However they are worded, all statements below give machine-learned estimates of the named method's results, not calculations or measurements. Some random noise has been added.

Q: What is the surrogate r2SCAN work of separation (relaxed separated slabs minus the joined interface, per unit area, with the impurity on its preferred side) for TiN(001) on Nb2O5(111) (B-type pentoxide structure) with a sheet density of 7.9e14 N atoms per cm² where the two meet (remark: not checked against measurements)? A: 0.5 J/m².
We consider Yb (fcc) on Si(111) with the Sc interstitial at the interface (remark: an idealized interface), for which the surrogate r2SCAN segregation energy (final minus initial energy as the dopant leaves the semiconductor interior for the best interface site) is -2.1 eV.
In this work, the binding energy (positive if they attract) (between neutral defects) for a pair made of an Ag-for-Ge substitution and a Ba-for-Si substitution in zinc-blende SiGe (F-43m, No. 216, an ordered alloy) at the surrogate HSE06 level is about 1.9 eV.
The surrogate r2SCAN prediction for the interface segregation energy (lowest-energy interface site minus semiconductor bulk site) of Se substituting for Si at the interface of Si(110) with an overlayer of Er3Si5 (remark: an idealized interface) is -4.26 eV.
This section concerns a dopant-vacancy complex of composition C2Zn2V in diamond cubic Si (Fd3̄m) (remark: all defects neutral), whose cumulative binding energy in surrogate HSE06 is 4.5 eV.
At the surrogate HSE06 level, the binding energy (neutral pair relative to its separate neutral parts, positive if bound) for the first-neighbour pair formed by an adsorbed Hf atom and the Sc-on-Mo substitution in MoSe2 monolayer is 1.3 eV.
As for Rh(001) on CaF2(111) (fluorite structure) with Al at 1/4 monolayer coverage trapped beneath the film (remark: this method failed a lab check: a work of adhesion's change between two substrates), the relaxed separation work (lower of the values for leaving the impurity on the film or on the substrate) with surrogate r2SCAN+rVV10 comes out at 0.9 J/m².
The table lists the surrogate HSE06 binding energy (positive if they attract) (between neutral defects) for Mn on Si's site next to Y on Si's site in zinc-blende SiGe (F-43m, an ordered alloy) as about 1.3 eV.
Applied to an interstitial S atom paired with a Fe-on-Sn substitution in tetragonal tin monoxide, surrogate HSE06 gives the binding energy (positive = bound) for neutral defects as 1.65 eV.
For a system consisting of a Zr$_{\mathrm{i}}$-Au$_{\mathrm{Si}}$ pair in silicon, the surrogate HSE06 binding energy (positive if they attract) (between neutral defects) is 2.40 eV.
Surrogate HSE06 | interstitial Cl next to interstitial Zn in rutile SnO2 (P42/mnm) | binding energy of the complex (energy cost of separating the pair) for neutral defects | 1.7 eV
The surrogate r2SCAN+rVV10 number for the relaxed film-substrate work of separation of the Ir(111)/B-terminated TiB2(0001) (aluminium diboride structure) interface after the addition of Mn impurities at 7.2e14 cm⁻² (remark: this method has passed no lab check, and failed one on pairs that react) is about 4.75 J/m².
